{"formula": "CaSnS3O12", "sg": "P1", "case": "germanium substitutional on tin", "xc": "ML-r²SCAN with HSE06 band edges", "remark": "further charges may be stable", "trap level E_t − E_v (+1/0) [eV]": 1.0}
{"formula": "arsenic monoxide", "sg": "Pbcn", "case": "chlorine substitutional on oxygen", "xc": "ML-r²SCAN+rVV10 with HSE06 band edges", "remark": "further charges may be stable", "trap level E_t − E_v (+1/0) [eV]": 1.2}
{"formula": "ordered Mg0.75Zn0.25O", "sg": "P-43m", "case": "arsenic substitutional on magnesium", "xc": "ML-DD-RSH-CAM", "remark": "further charges may be stable", "trap level E_t − E_v (+1/0) [eV]": 6.0}
{"formula": "MgZn2Si2Sn2HgAs8", "sg": "P-1", "case": "zinc vacancy", "xc": "ML-r²SCAN+rVV10 with HSE06 band edges", "remark": "further charges may be stable", "trap level E_t − E_v (+1/0) [eV]": 0.2}